# Surrogate-model predictions for known or invented materials

Calculations on the (120) surface of SeMoCo2B2 (Pmn21) with ML-RPBE yield a RPBE ΔE_ads(*H) of -0.51 eV.

With ML-RPBE, we obtain for SbScTe(001) (P4/nmm, No. 129) a DFT-RPBE CO adsorption energy of -0.35 eV.

With ML-RPBE, we obtain for MnPt8Cu2(100) (C2/m, No. 12) a RPBE ΔE_ads(*Cl) of -0.52 eV.

Calculations on YCo4B4(112) (P42/nmc, No. 137) with ML-RPBE yield a DFT-RPBE OH adsorption energy of -1.09 eV.

Calculations on the (011) surface of Sr2YRhO6 (P21/c) with ML-DFT (r2SCAN) yield a DFT-r2SCAN adsorption energy of atomic hydrogen of -1.52 eV.

Calculations on NbSbSi(010) (Cmcm, No. 63) with an ML model of the study of adsorption in HSE06 (starting from r2SCAN's structures) yield an adsorption energy E_ads of O at the HSE06 level of 0.91 eV.

With an ML model of the study of adsorption in HSE06 (starting from r2SCAN's structures), we obtain for the (114) surface of Pd5Au2Ge (I4/mmm) a HSE06 adsorption energy of CO of -1.70 eV.

Calculations on CuPt3(112) (I4/mmm, No. 139) with ML-DFT (r2SCAN) yield a ΔE_OH* (r2SCAN) of 0.42 eV.

Calculations on NaMgFeCr2VO8(001) (C2/m, No. 12) with ML-RPBE yield a RPBE ΔE_ads(*O) of 0.76 eV.

With ML-RPBE, we obtain for the (111) surface of Mn5FeCr6N12 (Cm) a RPBE ΔE_ads(*N) of 0.39 eV.

Calculations on ordered NaCd0.5Zn0.5(331) (Fm-3m, No. 225) with ML-DFT (r2SCAN) yield a ΔE_H2O* (r2SCAN) of -0.53 eV.

With an ML model of the study of adsorption in HSE06 (starting from r2SCAN+rVV10's structures), we obtain for the (001) surface of In2Ge (P-4m2) an adsorption energy E_ads of O at the HSE06 level of 0.94 eV.

With ML-RPBE, we obtain for Nb3AsN(100) (C2/m, No. 12) a RPBE ΔE_ads(*O) of -1.57 eV.

Calculations on W6MoReAs16(001) (Pmma, No. 51) with ML-RPBE yield a RPBE ΔE_ads(*H) of -0.12 eV.

With ML-DFT (r2SCAN), we obtain for CuGe3(011) (Pmma, No. 51) a DFT-r2SCAN adsorption energy of atomic hydrogen of -0.16 eV.

With ML-RPBE, we obtain for Ba3InP3(110) (Pnma, No. 62) a RPBE ΔE_ads(*O) of -0.42 eV.

With an ML model of the study of adsorption in HSE06 (starting from r2SCAN's structures), we obtain for the (100) surface of Co2BiSb3Pb2 (P21) an adsorption energy E_ads of S at the HSE06 level of -0.34 eV.

Calculations on the (110) surface of Ti4Nb8Ni21Pd14Au3 (Ibam) with ML-RPBE yield a RPBE ΔE_ads(*N) of -0.75 eV.

With an ML model of the study of adsorption in HSE06+D4 (starting from r2SCAN's structures), we obtain for Y5Ag2In(101) (I4/mcm, No. 140) an energy of adsorption of oxygen from D4-corrected HSE06 of -3.78 eV.

With an ML model of the study of adsorption in HSE06 (starting from r2SCAN's structures), we obtain for BaCuZnP2(001) (C2/m, No. 12) an adsorption energy E_ads of O at the HSE06 level of 0.15 eV.

With ML-DFT (r2SCAN), we obtain for the (100) surface of SrZnAl3 (I4mm) a DFT-r2SCAN adsorption energy of atomic hydrogen of -0.49 eV.

Calculations on Ni11Au6Si(0001) (P-3, No. 147) with ML-DFT (r2SCAN) yield a ΔE_OOH* (r2SCAN) of 4.49 eV.

With ML-RPBE, we obtain for CaPd2Ag3(11-26) (P6/mmm, No. 191) a DFT-RPBE OH adsorption energy of -0.67 eV.

Calculations on the (11-20) surface of HgZnS2 (P3m1) with an ML model of the study of adsorption in HSE06 (starting from r2SCAN+rVV10's structures) yield a HSE06 adsorption energy of CO of -0.22 eV.

With ML-DFT (r2SCAN), we obtain for Mn5CP2(201) (C2/m, No. 12) a DFT-r2SCAN adsorption energy of atomic hydrogen of -0.58 eV.

Calculations on the (001) surface of GeTe3 (P4/mmm) with an ML model of the study of adsorption in HSE06+D4 (starting from r2SCAN+rVV10's structures) yield an energy of adsorption of oxygen from D4-corrected HSE06 of 1.45 eV.

Calculations on ZrBr(0001) (R-3m, No. 166) with ML-RPBE yield a DFT-RPBE CO adsorption energy of -0.01 eV.

Calculations on Y3U2Ru4(101) (I4/mmm, No. 139) with ML-RPBE yield a DFT-RPBE CO adsorption energy of -2.06 eV.

With ML-RPBE, we obtain for PbCu4Ir3O12(001) (P2, No. 3) a RPBE ΔE_ads(*C) of 3.39 eV.

Calculations on the (100) surface of Hf3MoN4 (Pm-3m) with ML-RPBE yield a DFT-RPBE OH adsorption energy of -1.36 eV.

Calculations on Zr2TaNi2(201) (C2/c, No. 15) with ML-DFT (r2SCAN) yield a DFT-r2SCAN adsorption energy of atomic oxygen of -3.20 eV.

Calculations on Nb2MnCo9(201) (P4/mmm, No. 123) with an ML model of the study of adsorption in HSE06+D4 (starting from r2SCAN's structures) yield a CO adsorption energy (HSE06+D4) of -2.42 eV.